These calculated values have been blurred a little, so none is exact.

Approximate r²SCAN predicts the solute segregation energy at the strongest trapping site for P solute in Ta at 450 K to be -3.28 eV.
Evaluating the solute segregation energy at the strongest trapping site for Cd solute in Cu at 700 K with approximate r²SCAN gives -0.96 eV.
For reference, the approximate r²SCAN solute segregation energy at the strongest trapping site for Tl solute in Au at 450 K is about -0.60 eV.
Result for Nb in Ni at 900 K, approximate r²SCAN level, solute segregation energy at the strongest trapping site: -0.64 eV.
Checked the approximate r²SCAN solute segregation energy at the strongest trapping site for F solute in Pt at 600 K and got -1.0 eV.
The approximate r²SCAN prediction for the solute segregation energy at the strongest trapping site of Te in Pt at 450 K is -1.33 eV.
We consider Se in Ru at 550 K, for which the approximate r²SCAN solute segregation energy at the strongest trapping site is -1.39 eV.
Note on Na solute in Al at 400 K: solute segregation energy at the strongest trapping site with approximate r²SCAN is about -0.53 eV.
The approximate r²SCAN value of the solute segregation energy at the strongest trapping site for H solute in Rh at 750 K is -0.2 eV.
Property: solute segregation energy at the strongest trapping site; system: Tc solute in Mo at 400 K; approximate r²SCAN value: -0.95 eV.
Based on approximate r²SCAN, the solute segregation energy at the strongest trapping site for vanadium solute in Ir at 850 K is estimated at -0.2 eV.
Entry for Sr solute in Pd at 400 K: approximate r²SCAN solute segregation energy at the strongest trapping site = about -1.3 eV.
In this work, the solute segregation energy at the strongest trapping site for Pd in Ag at 450 K at the approximate r²SCAN level is about -0.09 eV.
In this work, the solute segregation energy at the strongest trapping site for B solute in Pd at 450 K at the approximate r²SCAN level is about -0.7 eV.
For a system consisting of Hg solute in Ag at 650 K, the approximate r²SCAN solute segregation energy at the strongest trapping site is -0.18 eV.
Applied to Pt solute in Ir at 450 K, approximate r²SCAN gives the solute segregation energy at the strongest trapping site as -0.46 eV.
